Q: What does ML-r2SCAN meta-GGA give for AlBiMo2W2O14 [P2/c]?
A: The predicted band gap is 0.79 eV.

Q: What does ML-r2SCAN meta-GGA give for La30Mg21Ga9Sn [P4/mmm]?
A: The predicted band gap is 0.00 eV.

Task: estimate the ML-r2SCAN meta-GGA result for Sr2Rh4InBi3 [P-4m2].
Answer: predicted band gap 0.00 eV

Task: estimate the ML-r2SCAN meta-GGA result for ordered PdGa0.25Al0.75 [R3].
Answer: predicted band gap 0.00 eV